ML-r²SCAN predicts that hexagonal SrIn<sub>3</sub> (#194) has a Debye temperature of the mean phonon frequency of 154 K.

ML-r²SCAN+U gives rhombohedral MnHf<sub>4</sub>(AsO<sub>4</sub>)<sub>6</sub> (#148) a Debye temperature of the mean phonon frequency of 766 K.

ML-r²SCAN predicts that orthorhombic AlIn<sub>2</sub>GeAuS<sub>6</sub> (#25) has a Debye temperature of the mean phonon frequency of 401 K.

ML-r²SCAN predicts that monoclinic ZrSiNiWN<sub>5</sub> (#14) has a Debye temperature of the mean phonon frequency of 830 K.

ML-r²SCAN+U gives La3Si2O7Cl3 (R-3m) a Debye temperature of the mean phonon frequency of 683 K.

ML-r²SCAN+rVV10 gives orthorhombic Ca<sub>2</sub>Al<sub>3</sub>GaTe<sub>8</sub> (#58) a Debye temperature of the mean phonon frequency of 279 K.

ML-r²SCAN+rVV10 gives tetragonal Ba<sub>3</sub>InPo<sub>4</sub>Cl (#140) a Debye temperature of the mean phonon frequency of 154 K.

ML-r²SCAN+U gives monoclinic Mg<sub>13</sub>Cd<sub>2</sub>Zn<sub>3</sub>Ni<sub>3</sub>O<sub>21</sub> (#8) a Debye temperature of the mean phonon frequency of 681 K.

ML-r²SCAN predicts that tetragonal Ba<sub>5</sub>Pa<sub>4</sub>O<sub>15</sub> (#76) has a Debye temperature of the mean phonon frequency of 486 K.

ML-r²SCAN predicts that tetragonal Nb<sub>2</sub>Co<sub>2</sub>PtBi (#122) has a Debye temperature of the mean phonon frequency of 319 K.

ML-r²SCAN predicts that Ga3Mn2C18 (Fd-3m) has a Debye temperature of the mean phonon frequency of 1226 K.

ML-r²SCAN+rVV10 gives orthorhombic LaSeCl (#62) a Debye temperature of the mean phonon frequency of 272 K.